Estimated by a model fitted to DFT

Task: estimate the estimated r²SCAN+rVV10 result for cubic ruthenium aluminide (110) grown on α-Al (110).
Answer: work of separation (WoS) 3.7 J/m2

Q: What does estimated r²SCAN+rVV10 give for NaCl-type thorium monoselenide (100) grown on α-W (110)?
A: The work of separation (WoS) is 2.6 J/m2.

Task: estimate the estimated r²SCAN+rVV10 result for cubic ScPt (111) grown on B2 HoRh (100).
Answer: work of separation (WoS) 3.8 J/m2

Task: estimate the estimated r²SCAN+rVV10 result for rhombohedral titanium(III) oxide (0001) grown on cubic PdCu3 (111).
Answer: work of separation (WoS) 2.2 J/m2

Task: estimate the estimated r²SCAN+rVV10 result for B2 YAg (100) grown on orthorhombic Y3Ge4 (001).
Answer: work of separation (WoS) 2.6 J/m2

Q: What does estimated r²SCAN+rVV10 give for hexagonal neodymium (0001) grown on rhombohedral LiPb (11-20)?
A: The work of separation (WoS) is 1.5 J/m2.

Task: estimate the estimated r²SCAN+rVV10 result for cubic barium sulfide (100) grown on gallium selenide (0001) (P63/mmc).
Answer: work of separation (WoS) 0.3 J/m2

Task: estimate the estimated r²SCAN+rVV10 result for monoclinic tantalum diantimonide (001) grown on fcc rhodium (100).
Answer: work of separation (WoS) 4.6 J/m2

Task: estimate the estimated r²SCAN+rVV10 result for bcc potassium (111) grown on monoclinic cobalt monogermanide (100).
Answer: work of separation (WoS) 1.3 J/m2

Q: What does estimated r²SCAN+rVV10 give for trigonal calcium metaantimonate (10-11) grown on trigonal samarium oxysulfide (0001)?
A: The work of separation (WoS) is 1.6 J/m2.

Task: estimate the estimated r²SCAN+rVV10 result for Im-3m K(110) on I4/mcm CuAl2(211).
Answer: work of separation (WoS) 1 J/m2

Task: estimate the estimated r²SCAN+rVV10 result for cubic SrTl (110) grown on hexagonal perovskite Ba5Ta4O15 (0001) (remark: this method failed a lab check: work of separation).
Answer: work of separation (WoS) 0.7 J/m2

Q: What does estimated r²SCAN+rVV10 give for Fe2P-structured palladium silicide (0001) covered by osmium (0001) (remark: this method has passed no lab check, and failed one on pairs that react)?
A: The interfacial cleavage energy is 3.8 J/m2.

Task: estimate the estimated r²SCAN+rVV10 result for Al-terminated 211 MAX-structured Ta2AlC (0001) covered by calcium (111) (remark: this method has passed no lab check, and failed one on pairs that react).
Answer: interfacial cleavage energy 1.9 J/m2

Q: What does estimated r²SCAN+rVV10 give for hexagonal niobium nitride (10-10) grown on B2 VTc (110)?
A: The work of separation (WoS) is 3.9 J/m2.

Q: What does estimated r²SCAN+rVV10 give for orthorhombic Nb3B4 (001) grown on delafossite PtCoO2 (0001)?
A: The work of separation (WoS) is 6.5 J/m2.

Q: What does estimated r²SCAN+rVV10 give for I4/mcm Ta5Si3(110) on Pm-3m Sc3InN(110)?
A: The work of separation (WoS) is 2.6 J/m2.

Q: What does estimated r²SCAN+rVV10 give for tetragonal dihafnium silicide (001) grown on cubic LuPd (110)?
A: The work of separation (WoS) is 3 J/m2.

Q: What does estimated r²SCAN+rVV10 give for cubic potassium zinc fluoride (100) grown on cubic rubidium selenide (111)?
A: The work of separation (WoS) is 0.4 J/m2.

Task: estimate the estimated r²SCAN+rVV10 result for hexagonal LaGa2 (0001) grown on chalcopyrite copper indium telluride (110) (remark: this method failed a lab check: work of separation).
Answer: work of separation (WoS) 1.8 J/m2

Task: estimate the estimated r²SCAN+rVV10 result for body-centered tetragonal indium (101) grown on trigonal dititanium oxide (01-11).
Answer: work of separation (WoS) 2 J/m2

Task: estimate the estimated r²SCAN+rVV10 result for cubic LuRh2 (110) grown on hexagonal cobalt (0001).
Answer: work of separation (WoS) 3.5 J/m2

Q: What does estimated r²SCAN+rVV10 give for β-Mo2N (001) grown on pyrite-type palladium diarsenide (100)?
A: The work of separation (WoS) is 2.7 J/m2.

Task: estimate the estimated r²SCAN+rVV10 result for hexagonal Nb3Te4 (10-10) grown on cubic calcium oxide (100) (remark: this method failed a lab check: work of separation).
Answer: work of separation (WoS) 0.9 J/m2

Task: estimate the estimated r²SCAN+rVV10 result for P4/mmm NbRu(101) on R-3m Bi4Te3(10-14) (remark: this method failed a lab check: work of separation).
Answer: work of separation (WoS) 2.5 J/m2

Task: estimate the estimated r²SCAN+rVV10 result for cubic TaIr3 (111) grown on hexagonal beryllium oxide (0001)A (remark: this method failed a lab check: work of separation).
Answer: work of separation (WoS) 1.7 J/m2

Q: What does estimated r²SCAN+rVV10 give for hexagonal hafnium (10-10) grown on orthorhombic SrCaSi (001) (remark: this method failed a lab check: work of separation)?
A: The work of separation (WoS) is 1.8 J/m2.

Task: estimate the estimated r²SCAN+rVV10 result for rock-salt terbium arsenide (100) grown on cubic iridium (100).
Answer: work of separation (WoS) 3.3 J/m2

Q: What does estimated r²SCAN+rVV10 give for rhombohedral RbTmS2 (10-11) grown on half-Heusler ThNiSn (110)?
A: The work of separation (WoS) is 1.2 J/m2.

Q: What does estimated r²SCAN+rVV10 give for trigonal zirconium ditelluride (0001) grown on bcc sodium (111)?
A: The work of separation (WoS) is 0.9 J/m2.

Task: estimate the estimated r²SCAN+rVV10 result for hexagonal Ti2GaC (0001) grown on trigonal Ti3O (0001).
Answer: work of separation (WoS) 4.5 J/m2

Task: estimate the estimated r²SCAN+rVV10 result for fcc rhodium (110) grown on cubic yttrium dodecaboride (111).
Answer: work of separation (WoS) 5.4 J/m2